# Predictions of a model fitted to DFT for materials that may not exist (not simulated directly)

Compound; Space group; Functional; Refractive index
Zn5OSe4; Cmc2_1; ML-r2SCAN, of the electrons alone, at long wavelengths; 2.51
AlNdS3; P-31m; ML-HSE06, of the electrons alone, at long wavelengths; 2.52
Ca3Si2P4; P21/c; ML-HSE06; 2.85
SrZr4(AsO4)6; R-3; ML-r²SCAN; 1.74
FrHf3Sc5O14; R-3m; ML-r²SCAN; 1.97
Tb2O2Se; P-3m1; ML-HSE06; 2.24
MgNd2NiO5; Immm; ML-r2SCAN+U and HSE06; 2.08
CsHg2Br5; P2_1/m; ML-r2SCAN, of the electrons alone, at long wavelengths; 1.98
CaSiAs2S6; Cm; ML-HSE06; 2.25
DyBeCdSbTe5; P3m1; ML-HSE06; 3.38
SnGa2O6; Amm2; ML-HSE06, on the structure from r2SCAN+U, of the electrons alone, at long wavelengths; 1.85
Sr3CaZn4O8; Pmmm; ML-HSE06; 1.93
Ba2CaO3; Fddd; ML-r²SCAN; 1.98
FeV3O8; Cm; ML-HSE06; 2.42
SrIn2ZrO6; R3; ML-HSE06; 1.98
Rb3OCl; P6_3/mmc; ML-HSE06; 1.617
Li7N2Br; Cmmm; ML-HSE06; 2.02
Ba3Si2As4; P2_1/c; ML-r²SCAN; 3.00
Pb2ZnO2Cl2; C2/m; ML-HSE06; 2.11
Fe2Mo3Ge8; P63mc; ML-r2SCAN+U and HSE06; 4.63
Sn5O2(TaO4)2; P-1; ML-r²SCAN; 2.39
NiSe2O5; Pbcn; ML-HSE06; 1.93
olivine LiScGeO4; -; ML-r²SCAN; 1.85
Na2V(GeO4)F3; P-1; ML-HSE06; 1.70